Machine-learning estimates, not calculations

surrogate r²SCAN+rVV10 run on CuSe₂ (001) (Pnnm) covered by Zr₅Te₄ (110) (I4/m) finished: work of interfacial separation = 1.4 J/m2